zinc aluminum indium oxide (Zn3AlInO6) [R3m] by ML-r2SCAN+U (remark: without LO-TO splitting) → top zone-centre optical mode 699 1/cm
P-3m1 PtTe2(0001) on R-3c Ga2O3(01-12) by ML-r2SCAN+rVV10 with HSE06 band edges (remark: this method failed a lab check) → electron barrier height 1.55 eV
cubic HfIr3 (100)/rhombohedral NiBr2 (0001) stack by ML-r2SCAN+rVV10 with HSE06 band edges (remark: this method failed a lab check) → electron barrier height 1.01 eV
YMg4Sb3Mo6O28 [Cm] by ML-r2SCAN, quasi-harmonic to first order → r2SCAN-calculated average linear thermal expansivity at T = 300 K 8.3 ppm/°C
LiAs4S6Br [P-31m] by ML-HSE06+D3 → estimated band-gap energy 2.02 eV
Ta2Nb intermetallic [I4/mcm], (101)-oriented surface by ML-DFT (r2SCAN) → E_surf 2.58 J m-2
lanthanum ruthenium chromium oxide (La2RuCrO6) [P-1] by ML-r2SCAN+U (remark: without LO-TO splitting) → top zone-centre optical mode 689 1/cm
Nd3BO6 [R-3], O migration by the vacancy mechanism, charge: -2, path: the easiest by ML-r2SCAN on a learned potential's paths → migration energy 0.70 eV
TeBrO3F5 [P2_1/c], missing F atom (V_F) by ML-DD-RSH-CAM (remark: further charges may be stable) → trap level E_t − E_v (+1/0) 4.03 eV
Pb(111) on La2SiO5(100) (X1 oxyorthosilicate structure) by ML-r2SCAN+rVV10 (remark: this method failed a lab check) → work of separation 0.58 J m-2
P4/nmm LaOF(101) on R-3c Al2O3(01-12) by ML-r2SCAN+rVV10 with HSE06 band edges → hole barrier from LaOF into Al2O3 0.40 eV
La3TlCuS6 [P3m1] by ML-DFT (r2SCAN) → Drude plasma energy ħΩ_p 1.45 eV
Y2AgPt3In2 [P3m1] by ML-DFT (r2SCAN) → formation enthalpy -0.92 eV per atom
cobalt containing dissolved lanthanum at 550 kelvin by ML-DFT (r2SCAN) → grain-boundary segregation free energy ΔG_seg -1.98 eV
hexagonal Pt2B (10-10)/cubic KZnF3 (100) by ML-r2SCAN+rVV10 (remark: this method failed a lab check) → work of separation 0.92 J m-2
cesium rubidium ruthenium oxide (Cs2Rb2RuO4) [C2/m] by ML-hybrid DFT (HSE06) → clamped-ion dielectric permittivity ε(∞) 3.45
Be2SiO4 [P2_1/m], (10-1)-oriented surface by ML-DFT (r2SCAN) → ionisation energy 7.47 eV
K3VTc3As2O15 [P-1] by ML-DFT (r2SCAN) → electron effective mass 9.9 mₑ
SnAgCrYSbAs [P4mm] by ML-DFT (r2SCAN) → K_0 70 GPa
InZr2SiN5 [P21/c] by ML-DFT (r2SCAN) → ε(0) 31.7
amorphous Si45Ca40Fe15 oxide by ML-DFT (r2SCAN) (remark: a learned potential made the glass) → ε(0) 8.9
glassy Si0.6B0.34Mg0.06O1.77 by ML-r2SCAN with HSE06's shift (remark: a learned potential made the glass; this method failed a lab check) → estimated Tauc-plot optical bandgap 7.74 eV
MgNi7 [Fm-3m] by ML-DFT (r2SCAN) → modulus of rigidity (G) 89 GPa
BL AgI by ML-r2SCAN+rVV10 (remark: this method failed a lab check) → work of separation 0.240 J m-2